Please note that all values here are machine-learned estimates of the indicated method's results, not actual calculations or measurements. Some random noise has been added.

For a system consisting of an extra Au atom between lattice sites placed at the HfN-on-Si (001) interface (remark: an idealized interface), the surrogate r2SCAN segregation energy (negative when the best interface site is more stable than a site inside the semiconductor) is about -1.4 eV.
Density functional theory with surrogate r2SCAN puts the interfacial dopant segregation energy for one Al atom in an interstitial position at an interface site in the a-CaO/Si (001) stack (remark: an idealized interface; a learned potential made the glass) at -0.36 eV.
Entry for interstitial Au where HfN (rock salt) meets Si (001) (remark: an idealized interface): surrogate r2SCAN dopant segregation energy (best interface site relative to the semiconductor interior, negative if the interface is preferred) = -1.53 eV.
Surrogate r2SCAN | a substitutional Zn atom at an interface site in the Pt2Si/SiGe (110) stack (remark: an idealized interface) | segregation energy (best interface site versus semiconductor bulk, negative values favour pile-up) | -0.8 eV
The surrogate r2SCAN value of the solute segregation energy (energy with the dopant at its preferred interface site less that with it in the semiconductor) for Ge substituting for Si at the junction of NiGe and Si (111) (remark: an idealized interface) is about -0.2 eV.
The surrogate r2SCAN prediction for the interfacial segregation energy of interstitial S sitting between the a-Al0.8Y0.2O1.5 film and the Ge (001) surface (remark: an idealized interface; a learned potential made the glass) is -1.30 eV.
Surrogate r2SCAN puts the segregation energy (negative when the best interface site is more stable than a site inside the semiconductor) for Be substituting for Si at the interface of a-Al0.6Nd0.4O1.5 on Si (001) (remark: an idealized interface; a learned potential made the glass) at about -1.4 eV.
Density functional theory with surrogate r2SCAN puts the dopant segregation energy (positive if the dopant prefers the semiconductor interior to every interface site) for a single B atom replacing Ge at the Ge (001) face beneath a layer of Hf2Cu (remark: an idealized interface) at -1.0 eV.
For one Zn atom in an interstitial position at the plane of contact between Li (bcc) and Si (001) (remark: an idealized interface), surrogate r2SCAN gives the segregation energy (best interface site versus semiconductor bulk, negative values favour pile-up) as -1.9 eV.
Question: For W at an interstitial site at the Si (001) face beneath a layer of Zr6FeAl2 (relaxed from COD 8104156) (remark: an idealized interface), what is the interface segregation energy in surrogate r2SCAN? Answer: about -2.0 eV.
